Values estimated by a neural network for materials that may not exist:

Calculations on the β-AlxIn1−xGaO3 (x = 0.5)/β-Al0.5In0.25Ga1.25O3 heterojunction on a (−201) β-Al0.75Ga1.25O3 substrate with an ML model of a dielectric-dependent hybrid + spin-orbit coupling (remark: this method failed a lab check) yield a VBO (β-Al0.5In0.5GaO3 − β-Al0.5In0.25Ga1.25O3) of 0.27 eV. With ML-r2SCAN with hybrid band edges, we obtain for an a-P0.7Mg0.3O2.05 gate dielectric on ML MoSe2 (remark: a learned potential made the glass; this method failed a lab check) an electron injection barrier of 2.63 eV.